Machine-learning estimates, not calculations

[estimated HSE06] wurtzite GaN (space group P63mc), Ga at an interstitial site in the first coordination shell of the Cr_i defect: binding energy (attraction positive) for Cr_i(0) + Ga_i(+1) → Cr_i–Ga_i(+1) = 1.4 eV
[surrogate HSE06] zircon (ZrSiO4), Y on the Zr sublattice in the first coordination shell of Cd substituting for Si: binding energy of the -3 complex = -0.66 eV
[surrogate HSE06] α-Al2O3 (space group R-3c), Sn on Al's site next to interstitial H: binding energy at E_F = mid-gap = -0.33 eV
[ML-HSE06] monoclinic HfO2, K interstitial immediately neighbouring the Mg_Hf substitutional defect: neutral-state association energy = 4.9 eV
[estimated HSE06] hexagonal La2O3, Na_La-N_i complex: binding energy (positive if they attract) (between neutral defects) = 3.57 eV
[ML-estimated HSE06] cubic Y2O3, V_O vacancy beside niobium replacing an yttrium atom: neutral complex dissociation energy = 0.49 eV
[ML-HSE06] monoclinic ZrO2, Cl_O substitutional defect and substitutional P on the Zr site side by side: binding energy (positive if they attract) (between neutral defects) = 2.26 eV
[surrogate HSE06] β-Si3N4, first-neighbour pair formed by the V_N defect and a vacancy left by a missing N atom: complex binding energy for total charge +2 = -0.17 eV
[ML-HSE06] anatase TiO2, F-on-O substitution with Zn on the Ti sublattice as its nearest neighbour: binding energy (positive if they attract) (Fermi level at the conduction band's bottom) = 0.47 eV
[ML-HSE06] beta-Ga₂O₃ (space group C2/m, no. 12), substitutional Be impurity at the Ga site neighboring vanadium at an interstitial site: binding energy of the complex (Be_{Ga}¹⁻ + vanadiumᵢ²⁺ ⇌ (Be_{Ga}–vanadiumᵢ)¹⁺, energy cost of separating the pair) = 1.59 eV
[ML-estimated HSE06] zinc-blende InP (space group F-43m), B on In's site next to B on In's site: binding energy (positive if they attract) (between neutral defects) = -0.24 eV
[surrogate HSE06] 4H-SiC, first-neighbour pair formed by a single C interstitial and the Li interstitial: binding energy (positive if they attract) (C_i(-1) + Li_i(+1) → C_i–Li_i(0)) = 1.93 eV